These calculated values have been blurred a little, so none is exact

| Compound | Space group | System | Theory | Remark | Result |
|---|---|---|---|---|---|
| polar orthorhombic HfO₂ | No. 29 | complex formed by a silicon-for-hafnium substitution and a native oxygen interstitial | approximate hybrid DFT (HSE06) | some electrons of Si_Hf–O_i(-4) may be the host's own | (2−/4−) charge transition level above the VBM 5.66 eV |
| α-Al₂O₃ | No. 167 | complex formed by a silicon-for-aluminum substitution and a missing oxygen atom | approximate hybrid DFT (HSE06) | Si_Al–v_O can rearrange into a lower defect | binding energy ((Si_Al–v_O) (q = -1) from Si_Al (q = -1) + v_O (q = 0), isolated defects minus complex) 1.65 eV |
| HfZrO4 | Pc | Si on Hf's site next to a vacancy of O, an ordered alloy | approximate hybrid DFT (HSE06) | - | binding energy ((Si_Hf–v_O) (q = 0) from Si_Hf (q = 0) + v_O (q = 0), isolated defects minus complex) 0.34 eV |
| 4H-SiC | No. 186 | complex formed by a scandium-for-silicon substitution and an oxygen interstitial defect | approximate hybrid DFT (HSE06) | - | binding energy ((Sc_Si–Oᵢ) (q = -1) from Sc_Si (q = -1) + Oᵢ (q = 0), isolated defects minus complex) 1 eV |
| α-quartz SiO₂ | No. 154 | complex formed by a sulfur-for-oxygen substitution and a copper interstitial defect | approximate hybrid DFT (HSE06) | the host may rearrange around S_O–Cu_i(-1) | (+/−) charge transition level above the VBM 5.52 eV |
| monoclinic Ga₂O₃ | - | complex formed by an indium-for-gallium substitution and an indium-for-gallium substitution | approximate hybrid DFT (HSE06) | - | binding energy ((In_Ga–In_Ga) (q = 0) from In_Ga (q = 0) + In_Ga (q = 0), isolated defects minus complex) 0.25 eV |